Estimated by a model fitted to DFT

ML-estimated r²SCAN+rVV10 predicts that a film of hexagonal Re(10-10) on orthorhombic ZrPtGe(001) has an ideal work of separation of 3.8 J m⁻².
ML-estimated r²SCAN+rVV10 predicts that a film of cubic BaNbO3(100) on tetragonal TaMoN(001) has an ideal work of separation of 1.5 J m⁻².
ML-estimated r²SCAN+rVV10 predicts that Pt(001) on Ga2O3(010) (β-gallia structure) (remark: this method failed a lab check: a work of adhesion's change between two substrates) has an ideal work of separation of 2 J m⁻².
ML-estimated r²SCAN+rVV10 predicts that a film of orthorhombic CrB(010) on β-BeO2H2(001) (remark: this method failed a lab check: work of separation) has an ideal work of separation of 0.8 J m⁻².
ML-estimated r²SCAN+rVV10 predicts that P63/mcm Zr5Si3(10-10) on Im-3m V(110) has an ideal work of separation of 4.3 J m⁻².
ML-estimated r²SCAN+rVV10 predicts that a film of WC-type ZrTe(11-20) on tetragonal YB4(110) has an ideal work of separation of 2.2 J m⁻².
ML-estimated r²SCAN+rVV10 gives a film of hexagonal LiPd(0001) on monoclinic Nb2Se(001) an ideal work of separation of 1.8 J m⁻².
ML-estimated r²SCAN+rVV10 gives a film of rhombohedral RbLuO2(0001) on tetragonal ZnF2(101) an ideal work of separation of 0.4 J m⁻².
ML-estimated r²SCAN+rVV10 predicts that Pm-3m BaMoO3(110) on Pnma Ca2SiO4(100) (remark: this method failed a lab check: work of separation) has an ideal work of separation of 0.9 J m⁻².
ML-estimated r²SCAN+rVV10 gives Pnnm PtGe2(110) on Pnma Ni2Si(001) an ideal work of separation of 2.6 J m⁻².
ML-estimated r²SCAN+rVV10 predicts that Fm-3m DyH2(111) on Pm-3m Fe4N(111) has an ideal work of separation of 2.7 J m⁻².
ML-estimated r²SCAN+rVV10 predicts that P63/mcm Hf5Si3(10-11) on R-3m RbHoS2(10-14) (remark: this method failed a lab check: work of separation) has an ideal work of separation of 1.5 J m⁻².
ML-estimated r²SCAN+rVV10 gives a film of tetragonal CuInS2(101) on rhombohedral NaRhO2(0001) an ideal work of separation of 0.8 J m⁻².
ML-estimated r²SCAN+rVV10 predicts that a film of hexagonal ZrNi3(10-10) on body-centered tetragonal In(110) has an ideal work of separation of 2.9 J m⁻².
ML-estimated r²SCAN+rVV10 predicts that a film of hcp Lu(0001) on trigonal BaMg2Bi2(0001) (remark: this method failed a lab check: work of separation) has an ideal work of separation of 1.6 J m⁻².
ML-estimated r²SCAN+rVV10 predicts that a film of tetragonal MgAs4(100) on monoclinic La2Si2O7(001) has an ideal work of separation of 1.2 J m⁻².
ML-estimated r²SCAN+rVV10 gives a film of monoclinic BiSe2(100) on cubic BaF2(110) an ideal work of separation of 0.5 J m⁻².
ML-estimated r²SCAN+rVV10 gives a film of cubic LaSn3(111) on trigonal BaMg2As2(0001) (remark: this method failed a lab check: work of separation) an ideal work of separation of 0.8 J m⁻².
ML-estimated r²SCAN+rVV10 gives a film of cubic Xe(110) on tetragonal AgInSe2(101) an ideal work of separation of 0.2 J m⁻².
ML-estimated r²SCAN+rVV10 gives a film of orthorhombic Na3AgO2(110) on cubic BaSnO3(110) an ideal work of separation of 1.3 J m⁻².
ML-estimated r²SCAN+rVV10 gives Pm-3m LaZn(110) on I4/mcm W5Si3(101) an ideal work of separation of 3 J m⁻².
ML-estimated r²SCAN+rVV10 gives Fm-3m BaS(100) on P3121 Te(10-10) an ideal work of separation of 0.4 J m⁻².
ML-estimated r²SCAN+rVV10 predicts that a film of bcc Mo(100) on cubic RhSi(100) has an ideal work of separation of 4.2 J m⁻².
ML-estimated r²SCAN+rVV10 predicts that P6/mmm ThNi2(10-11) on Fm-3m ThP(100) has an ideal work of separation of 2.1 J m⁻².